Sc4Ir3Ag (P4/mmm) by ML-r2SCAN, quasi-harmonic to first order => r²SCAN orientation-averaged coefficient of linear thermal expansion at room temperature 9.3 ppm/K